Estimates, from a fitted model

# ML-estimated band-gap energy [eV]; ML-estimated room-temperature thermal conductivity [W/(m K)]; ML-estimated Debye temperature [kelvin]; ML-estimated modulus of rigidity [gigapascals]
AgEuPSe4: 2.01 0.8 174 14
Ba5.3Sn0.7Fe8S15: 0.40 1.2 261 22
HoGa0.9Co0.1O3: 3.84 3.6 481 80
zero-dimensional perovskite Br6Cs4Sn: 3.67 0.30 110 5.6
CsBe2Ga3O7 [P21]: 5.14 3.7 420 45
Sn0.9In0.1Br2: 2.90 0.50 128 7.3
Ce2.88La0.12Si2BrS8 [C2/c]: 2.66 1.0 273 25
NbO6PrSr2: 3.81 1.7 413 61
BiBr6Cs2Na: 2.63 0.31 136 9
In8S4.06Se10.94: 1.64 1.1 190 16
rhombohedral BF4H6N3Te [R3m, rhombohedral]: 4.10 1.0 247 7.4
CsNb3(TeO6)2: 3.49 1.3 316 36
Co3P4: 0.42 8 564 100
tetragonal FNTi [P4/nmm, tetragonal]: 1.96 7.2 583 74
CdGa2Se2S2 [R-3m]: 2.76 2.2 239 22
Mg0.1Ni0.9O: 3.86 14 617 90
Ag3Al3Dy2S3Te6: 1.52 0.57 191 20
InAl2.4La0.6As4: 1.33 2.5 306 34
Cl14Cs3PdSr3Tl3: 2.41 0.46 148 8
CdSe0.87S0.13: 1.74 3.8 186 16
BaNa4O8TeTi: 3.42 1.2 412 42
Ga2O5Rb4: 4.09 1.5 262 19
ZnO0.77S0.23: 2.88 11 390 40
hexagonal CaI0.8F0.2 [P6_3/mmc, hexagonal]: 2.30 2.7 197 15